ML estimates for possibly hypothetical materials (not simulated directly):

monoclinic Sn₅Mn (space group P2₁/m, #11) by ML-r2SCAN → v_F,rms 6.37 ×10⁵ m/s